Estimated by a model fitted to DFT

Within ML-r2SCAN, mobile interstitial Zr carrying total charge 0 in silicon is found to have a kinetic barrier to long-range diffusion of 2.18 eV.
The Lu_C-V_C pair in the -2 charge state in 4H-SiC was studied in surrogate r2SCAN, where its rate-limiting migration barrier equals 4.31 eV.
Br_O bound to a nearest-neighbour O vacancy carrying total charge +3 in Ga2O3 (β-phase) was studied in estimated r2SCAN, where its long-range migration barrier equals 2.21 eV.
Within ML-HSE06, the 0 state of mobile interstitial Be in orthorhombic Si2N2O is found to have a migration enthalpy of 1.27 eV.